According to ML-DFT (r2SCAN), BiPdF7 (#14) has a hole mass of 3.09 m_e.
According to ML-DFT (r2SCAN), LiSbTeO6 (#163) has a hole mass of 4.7 m_e.
According to ML-r²SCAN+rVV10, CsNaAg2Te2 (#164) has a hole mass of 0.41 m_e.
At the ML-r²SCAN+rVV10 level, Pb2PoTe (I41/amd) shows a hole mass of 0.132 m_e.
According to ML-r²SCAN+rVV10, Rb2InSbAu2S5 (#12) has a hole mass of 1.16 m_e.
At the ML-r²SCAN+U level, Ba2Mo(OH)6 (#14) shows a hole mass of 14.3 m_e.
According to ML-r²SCAN+rVV10, C15H17NO2 (P21) has a hole mass of 10.0 m_e.
At the ML-DFT (r2SCAN) level, Cs2TlGa3F12 (R-3m) shows a hole mass of 10.9 m_e.
According to ML-r²SCAN+rVV10, Ga3Na2I3Br2 (#139) has a hole mass of 0.48 m_e.
At the ML-r²SCAN+U level, fresnoite-type Rb2V3O8 shows a hole mass of 7.2 m_e.
At the ML-DFT (r2SCAN) level, Rb2Mo3O9(TeO3) (#5) shows a hole mass of 8.6 m_e.
At the ML-DFT (r2SCAN) level, Sr2CaH6 (#164) shows a hole mass of 0.50 m_e.
According to ML-DFT (r2SCAN), Cr3Ge8Te11As5 (#198) has a hole mass of 1.10 m_e.
According to ML-r²SCAN+U, LiCaZr2F11 (#12) has a hole mass of 12.9 m_e.
At the ML-DFT (r2SCAN) level, ZrTi2Tl4VIO13 (#81) shows a hole mass of 2.07 m_e.
According to ML-r²SCAN+rVV10, C15H8ClFO2 (P-1) has a hole mass of 7.3 m_e.
According to ML-DFT (r2SCAN), KLiTeO4·H2O (Pbca) has a hole mass of 14.8 m_e.
According to ML-r²SCAN+rVV10, ZnGaAsS (#42) has a hole mass of 0.36 m_e.
According to ML-DFT (r2SCAN), Sr2Mg2AgH11Ir2 (#81) has a hole mass of 1.88 m_e.
According to ML-r²SCAN+rVV10, without spin-orbit coupling, averaged at 300 K, over all directions, HgSn4Br8 (C2/m) has a mean hole mass of 1.22 mₑ.
According to ML-r²SCAN+rVV10, K3Na3CaCl8 (#166) has a hole mass of 4.8 m_e.
At the ML-DFT (r2SCAN) level, LaLuSi2Se6 (R3) shows a hole mass of 1.97 m_e.
According to ML-r²SCAN+rVV10, TlGd2CuSeO3 (#63) has a hole mass of 1.16 m_e.
At the ML-r²SCAN+U+rVV10 level, Ti2IBrCl2 (Pmn21) shows a hole mass of 10.4 m_e.